Within ML-r2SCAN meta-GGA, Ti3PtO8 in Cmmm (temperature: 300) is found to have a r2SCAN-BTE orientationally averaged lattice thermal conductivity at 300 K in the isotopically pure limit of 9.4 W/m-K.

Rh6Co4Zr5S25 in Pbcm (calculated at 300 K) was studied in ML-r²SCAN+rVV10, where its lattice contribution to thermal conductivity in the isotopically pure limit equals 7.5 W/m-K.

Ga4Al2Be3Si3As12 in Pmn2_1 (calculated at 300 K) was studied in ML-r2SCAN meta-GGA, where its lattice contribution to thermal conductivity in the isotopically pure limit equals 38 W/m-K.

ordered AgIn0.5Al0.5TeS in P-1 was studied in ML-r2SCAN meta-GGA, where its r2SCAN-BTE orientationally averaged lattice thermal conductivity at 300 K in the isotopically pure limit equals 0.66 W/m-K.

Within ML-r²SCAN+rVV10, Hf2Se5 in C2/m is found to have a r2SCAN-BTE orientationally averaged lattice thermal conductivity at 300 K in the isotopically pure limit of 4.5 W/m-K.

Within ML-r2SCAN meta-GGA, kesterite ZnAg2GeSe4 (calculated at 300 K) is found to have a lattice contribution to thermal conductivity in the isotopically pure limit of 0.55 W/m-K.

Within ML-r2SCAN meta-GGA, VMgSiO4 in Imma (calculated at 300 K) is found to have a lattice contribution to thermal conductivity in the isotopically pure limit of 33 W/m-K.

Within ML-r²SCAN+rVV10, Nd2SeS2 in P-3m1 (at 300 K) is found to have a lattice contribution to thermal conductivity in the isotopically pure limit of 3.7 W/m-K.